A fitted model's guesses for known or invented materials (not calculations).

We ran ML-r2SCAN on Ba$_{2}$Ca$_{2}$Fe$_{3}$Si$_{6}$Ru$_{2}$ in P4/nmm and found that its ΔH$_{f}$ is -0.5 eV/atom.
When Li2GaInTe4 in I-4 is calculated with ML-G0W0 with spin-orbit coupling, the predicted electronic band gap is 2.6 eV.